A machine-learned model estimated all of the following values to approximate the stated functional; they are not calculations or measurements. Some random noise has been added.

Question: For the Sn(100)/LiTaO3(11-20) (lithium niobate structure) interface with S at an areal density of 5.7 nm^-2 (remark: not checked against measurements), what is the film-substrate work of separation (including relaxation, with the impurity remaining on the surface where it is more stable) in ML-predicted r2SCAN? Answer: 0.4 J/m2.
ML-predicted r2SCAN | a film of Pt(111) on CeO2(111) (fluorite structure) with a sheet density of 5.6e14 C atoms per cm² at the interface (remark: not checked against measurements) | relaxed work of separation (impurity left on the energetically preferred surface) | 1.30 J/m²
For a system consisting of the Bi(0001)-on-MoSi2(101) (molybdenum disilicide structure) interface carrying 1.75 ML of Cl (remark: not checked against measurements), the ML-predicted r2SCAN relaxed work of adhesion is about 0.1 J/m².
Q: What is the ML-predicted r2SCAN+rVV10 relaxed work of adhesion for fluorite-type CaF2(111) coated with Rh(001), with P at a coverage of 0.20 ML at the boundary (remark: this method failed a lab check: a work of adhesion's change between two substrates)? A: about 0.3 J/m2.
Next is an interface holding O at 0.44 monolayer coverage between NiAl(110) and α-MoB-type MoB(110) (remark: this method has passed no lab check, and failed one on pairs that react), where ML-predicted r2SCAN+rVV10 puts the relaxed separation work at 1.8 J/m2.
The ML-predicted r2SCAN+rVV10 prediction for the relaxed film-substrate work of separation of Mo(110) on aluminium diboride-type ScB2(10-11) with 9.6 atoms/nm² of B where the two meet (remark: this method has passed no lab check, and failed one on pairs that react) is about 4.56 J/m2.
Turning to an overlayer of Ir(111) on V-ended VB2(0001) (aluminium diboride structure) with 5.6e14 atoms/cm² of H at the buried interface (remark: this method has passed no lab check, and failed one on pairs that react), the ML-predicted r2SCAN+rVV10 work of separation amounts to about 4.57 J/m2.
Based on ML-predicted r2SCAN+rVV10, the relaxed work of separation (impurity left on the energetically preferred surface) for Al3Sc(111) bonded to TaSi2(0001) (C40 structure) with Cl impurities at 1.0e15 cm⁻² in between (remark: this method has passed no lab check, and failed one on pairs that react) is estimated at about 1.3 J/m².
Within ML-predicted r2SCAN+rVV10, the relaxed work of adhesion for the interface between TiN(001) and FeB-type TiSi(210) containing Cl at an areal density of 10.3 nm^-2 (remark: this method has passed no lab check, and failed one on pairs that react) comes to 1.2 J/m².
The table lists the ML-predicted r2SCAN+rVV10 relaxed separation work (lower of the values for leaving the impurity on the film or on the substrate) for Pt(001) on SiO2(101) (α-cristobalite structure) with 6.5 atoms of O per square nanometre where the two meet (remark: this method failed a lab check: a work of adhesion's change between two substrates) as about 0.4 J/m2.
The ML-predicted r2SCAN+rVV10 functional places the work of separation (relaxed, with the impurity staying on whichever surface gives the lower energy) for the Al(111)/VB(101) (CrB structure) interface with B impurities at 3.0e14 cm⁻² (remark: this method has passed no lab check, and failed one on pairs that react) at about 3.67 J/m².
We consider Sn(100) deposited over 7.4e14 O atoms per square centimetre on W-ended WC(0001) (tungsten carbide structure) (remark: not checked against measurements), for which the ML-predicted r2SCAN relaxed work of separation is 0.5 J/m².
